{"formula": "PdGe on O-terminated diamond(001)", "xc": "ML-r2SCAN", "interface energy [J m-2]": -1.03}
{"formula": "ErGa₃/CdSe(101̄0) contact", "xc": "ML-r2SCAN", "interface energy [J m-2]": -0.54}
{"formula": "Sc3RuC4 on BeTe(001)", "xc": "ML-r2SCAN", "interface energy [J m-2]": -0.12}
{"formula": "BePd/Si(001) contact, with Li segregation", "xc": "ML-r2SCAN", "interface energy [J m-2]": 0.51}
{"formula": "ScNi/GaN(101̄0) contact", "xc": "ML-r2SCAN", "interface energy [J m-2]": -0.69}
{"formula": "VGe2 on AlGaSb2(001)", "xc": "ML-r2SCAN", "interface energy [J m-2]": 1.12}
{"formula": "Sm/4H-SiC(0001̄) contact", "xc": "ML-r2SCAN", "interface energy [J m-2]": 0.95}
{"formula": "VSn₂/F-terminated diamond(111) contact", "xc": "ML-r2SCAN", "interface energy [J m-2]": -4.50}
{"formula": "Mg/InGaAs₂(110) contact", "xc": "ML-r2SCAN", "interface energy [J m-2]": -0.42}
{"formula": "TiNi2Ga on Si(001)", "xc": "ML-r2SCAN", "interface energy [J m-2]": 0.44}
{"formula": "Y₃Si₅/c-BN(110) contact", "xc": "ML-r2SCAN", "interface energy [J m-2]": 2.80}
{"formula": "Ti2Pd3 on Si(111), with segregated Ba", "xc": "ML-r2SCAN", "interface energy [J m-2]": -0.11}